These calculated values have been blurred a little, so none is exact.

Estimated conduction band offset of WSeS with respect to ZrSeS for WSeS/ZrSeS bilayer (approximate r²SCAN+rVV10 with HSE06 band edges): about 0.79 eV.
With exchange and correlation described by approximate r²SCAN+rVV10 with HSE06 band edges, the conduction band offset of SnO with respect to HfS2 for SnO/HfS2 bilayer is about 2.84 eV.
When phosphorene/MgAl2S4 bilayer is treated with approximate r²SCAN+rVV10 with HSE06 band edges, the conduction band offset of phosphorene with respect to MgAl2S4 is about -1.41 eV.
The table lists the approximate r²SCAN+rVV10 with HSE06 band edges conduction band offset of BiClTe with respect to WSeTe for BiClTe on WSeTe as about -0.99 eV.
Evaluating the conduction band offset of MoSeS with respect to Bi2Te3 for MoSeS/Bi2Te3 bilayer with approximate r²SCAN+rVV10 with HSE06 band edges gives 0.73 eV.
For reference, the approximate r²SCAN+rVV10 with HSE06 band edges conduction band offset of arsenene with respect to SnSe2 for arsenene/SnSe2 bilayer is 1.62 eV.
Density functional theory with approximate r²SCAN+rVV10 with HSE06 band edges puts the conduction band offset of GeH with respect to HfS2 for GeH on HfS2 (remark: unreliable, as it has next to no gap) at about 1.49 eV.
Approximate r²SCAN+rVV10 with HSE06 band edges predicts the conduction band offset of HgI2 with respect to SnS for HgI2/SnS bilayer to be about -0.69 eV.
When HfNCl on BiITe is treated with approximate r²SCAN+rVV10 with HSE06 band edges, the conduction band offset of HfNCl with respect to BiITe is about 0.7 eV.
The value we adopt for the approximate r²SCAN+rVV10 with HSE06 band edges conduction band offset of Sb2Te3 with respect to PtO2 of Sb2Te3/PtO2 bilayer is about 0.1 eV.
Q: What is the approximate r²SCAN+rVV10 with HSE06 band edges conduction band offset of Bi2Se3 with respect to HfNBr for Bi2Se3/HfNBr bilayer? A: about -1.31 eV.
